A fitted model's guesses for real and hypothetical materials

When Hf5Ni15As2P8(1 0 0) surface (P4/nbm, #125) is calculated with ML-r2SCAN, the WF is 4.58 eV.

We ran ML-r2SCAN on CsRh2O4 (P2_1/m, #11) and found that its K0 is 70 GPa.

When a Ge/Ga0.6875In0.3125P heterostructure, coherently strained to (001)-oriented Si is calculated with ML-HSE06 + spin-orbit coupling (remark: this method failed a lab check), the band offset VBM(Ge) − VBM(In0.3125Ga0.6875P) is 1.06 eV.

When (O2)MoF5 (Cmmm, #65) is calculated with ML-HSE06, the estimated bandgap is 1.25 eV.

We ran ML-r2SCAN on amorphous SiO2-TiO2 (molar ratio 96:4) (remark: a learned potential made the glass) and found that its per-atom formation energy is -2.92 eV/atom.

When AgBeGaTe3(1 1 0) surface (I-42d, #122) is calculated with ML-r²SCAN+rVV10, the E_vac − E_VBM is 5.40 eV.

We ran ML-r2SCAN on the (010) surface of SrY5In6 (Immm) and found that its WF is 3.43 eV.

When Ti3VCrRu3 (Pmmm, #47) is calculated with ML-r2SCAN, the E_form is -0.52 eV/atom.